Note: every value here is a machine-learned estimate of the named method's result; none was calculated or measured. Some random noise has been added.

Here the segregation energy for YNi on Si(001) with one Au atom in an interstitial position at the interface (remark: an idealized interface) is given by ML-estimated r2SCAN as about -3.85 eV.
Q: What is the ML-estimated r2SCAN film-substrate work of separation (including relaxation, with the impurity remaining on the surface where it is more stable) for Ce(001)/Ta2C(01-11) (anti-CdI2 structure) with 4.8e14 Zr atoms per square centimetre between film and substrate (remark: not checked against measurements)? A: 2.5 J/m².
If ML-estimated r2SCAN is used for one Hf atom in an interstitial position sitting between the LaGe film and the Si(001) surface (remark: an idealized interface), the resulting segregation energy (minimum dopant energy over interface sites minus its energy within the semiconductor) is -2.07 eV.
Estimated segregation energy per atom (most stable interface position minus a position inside the semiconductor) for an interface between amorphous Sc0.6La0.4O1.5 and Si(001) containing Zn substituting for Si (remark: an idealized interface; a learned potential made the glass) (ML-estimated r2SCAN): -0.18 eV.
ML-estimated r2SCAN | Zn at a site normally held by Si at the Si(111) face beneath a layer of Y2In (relaxed from COD 1539401) (remark: an idealized interface) | dopant segregation energy (best interface site relative to the semiconductor interior, negative if the interface is preferred) | -2.0 eV
The predicted dopant segregation energy (best interface site relative to the semiconductor interior, negative if the interface is preferred) for an interstitial Fe atom at the junction of LaZn and Si(001) (remark: an idealized interface), using ML-estimated r2SCAN, is -2.1 eV.
Based on ML-estimated HSE06, the pairing energy (isolated neutral defects minus neutral pair, positive if bound) for a defect pair in ZnO (P63mc) with an interstitial Au atom next to the C_O substitutional defect is estimated at about 1.72 eV.
Going by ML-estimated HSE06, the neutral-pair binding energy for silicon containing the Ti_i defect and the N-on-Si substitution as nearest neighbours should be 2.28 eV.
